## BaPdTeS6 (space group P312)
ML-r2SCAN results
largest longitudinal g: 41 mV m/N

## ordered W0.75Mo0.25Se1.5S0.5 (space group P3m1, #156)
ML-r²SCAN+rVV10 and r²SCAN results
largest longitudinal g: 3 mV m/N

## KIO2F2 (space group Pca21)
ML-r2SCAN results
largest longitudinal g: 324 mV m/N

## ordered Cu3Ta0.5Nb0.5O4 (space group P-4m2, #115)
ML-r2SCAN results
largest longitudinal g: 48 mV m/N

## CsBaP3O9 (space group R3m, #160)
ML-r2SCAN results
largest longitudinal g: 59 mV m/N

## ordered Cd0.25Zn0.75S (space group P-43m, #215)
ML-r2SCAN results
largest longitudinal g: 31 mV m/N

## Cs2K4PdSe4 (space group P63mc)
ML-r²SCAN+rVV10 and HSE06 results
largest longitudinal g: 113 mV m/N

## Ba2CdHgBiSbSe (space group I4mm, #107)
ML-r²SCAN+rVV10 and r²SCAN results
largest longitudinal g: 23 mV m/N

## Co3SrN2F2 (space group Cm)
ML-r2SCAN results
largest longitudinal g: 64 mV m/N

## TiVCo2SnBi (space group P-4m2, #115)
ML-r2SCAN results
largest longitudinal g: 51 mV m/N

## Ba5In4O4S7 (space group Imm2)
ML-r²SCAN+rVV10 and r²SCAN results
largest longitudinal g: 74 mV m/N

## Be2SiON2 (space group C2)
ML-r2SCAN results
largest longitudinal g: 8 mV m/N

## KNbGa2O6 (space group Pmn2_1, #31)
ML-r2SCAN results
largest longitudinal g: 64 mV m/N

## Li(H3PO4)(HSeO4) (space group P2_1, #4)
ML-r²SCAN+rVV10 and r²SCAN results
largest longitudinal g: 160 mV m/N

## Ca3C3Se (space group P-6m2)
ML-r2SCAN results
largest longitudinal g: 113 mV m/N

## LiIn3P2Se2 (space group P-4m2, #115)
ML-r²SCAN+rVV10 and r²SCAN results
largest longitudinal g: 27 mV m/N